Estimates for ideal, clean interfaces

When a PdCu₃(111)/AlSb(111)B junction is calculated with ML-estimated r²SCAN+rVV10 (remark: this method failed a lab check: work of separation), the work of separation (WoS) is 1.8 J/m2.

We ran ML-estimated r²SCAN+rVV10 on a Ni₃S₂(101̄1)/Pd₃Sn(110) junction and found that its work of separation (WoS) is 2.09 J/m2.

When a Rh(100)/NaCl(100) junction is calculated with ML-estimated r²SCAN+rVV10 (remark: this method failed a lab check: work of separation), the work of separation (WoS) is 0.63 J/m2.

When P63/mmc V2GaC(0001) on Cmcm YSi(010) is calculated with ML-estimated r²SCAN+rVV10, the work of separation (WoS) is 2.8 J/m2.

We ran ML-estimated r²SCAN+rVV10 on P21212 Pd7Se4(010) on Pmmn Cu3Sn(100) and found that its work of separation (WoS) is 2.16 J/m2.

We ran ML-estimated r²SCAN+rVV10 on an Al(100)/Nd₂O₃(0001) junction (remark: this method failed a lab check: work of separation) and found that its work of separation (WoS) is 1.01 J/m2.

When an YNiBi(110)/PdS(110) junction is calculated with ML-estimated r²SCAN+rVV10, the work of separation (WoS) is 1.95 J/m2.

We ran ML-estimated r²SCAN+rVV10 on a Ti₄O₅(101)/TiRe(111) junction and found that its work of separation (WoS) is 4.63 J/m2.